All results below come from a machine-learned surrogate that estimates what the named method would give; none is a calculation or measurement. Some random noise has been added.

Density functional theory with ML-predicted DFT-HSE06 puts the binding energy (positive if they attract) (between neutral defects) for a Mo–Mo defect pair (Mo_{Si}–Mo_{Si}) in Si at 1.3 eV.
The predicted pair binding energy (neutral pair from neutral constituents, energy cost of separating the pair) for Nb on Si's site next to interstitial Zn in zinc-blende SiGe (F-43m, an ordered alloy), using ML-predicted DFT-HSE06, is 3.1 eV.
Checked the ML-predicted r2SCAN+rVV10 relaxed separation work for Ni(111) on LaOBr(001) with 5.8 atoms of C per square nanometre between them (remark: this method failed a lab check: a work of adhesion's change between two substrates) and got 0.5 J/m2.
Evaluating the pairing energy (isolated neutral defects minus neutral pair, positive if bound) for the first-neighbour pair formed by the Se-on-Mo substitution and one Al atom adsorbed on the sheet in 1L MoTe$_2$ with ML-predicted DFT-HSE06 gives about 2.5 eV.
For the binding energy Eb (positive if bound) for neutral pair from neutral constituents for Si on Zn's site next to Zr on Zn's site in zinc-blende ZnS (F-43m), the ML-predicted DFT-HSE06 value is 1.1 eV.
The ML-predicted DFT-HSE06 data give the association energy for neutral pair from neutral constituents (positive if bound) for Ca on Si's site next to La on Ge's site in zinc-blende SiGe (F-43m, an ordered alloy) as 2.24 eV.
In this work, the segregation energy (minimum dopant energy over interface sites minus its energy within the semiconductor) for an interstitial Cl atom located at the Si(001)/amorphous Tb$_2$O$_3$ boundary (remark: an idealized interface; a learned potential made the glass) at the ML-predicted DFT-r2SCAN level is -7.4 eV.
Result for Ir(111) in contact with Pt-terminated PtCoO$_2$(0001) across an interface containing O at an areal density of 12.5 nm^-2 (remark: not checked against measurements), ML-predicted DFT-r2SCAN level, relaxed work of separation (impurity left on the energetically preferred surface): 2.8 J/m2.
If ML-predicted DFT-HSE06 is used for the H_Ge–Co_Ge complex in zinc blende Si0.5Ge0.5 (long-range-ordered alloy), the resulting E_bind for neutral defects (> 0 is attractive) is 0.5 eV.
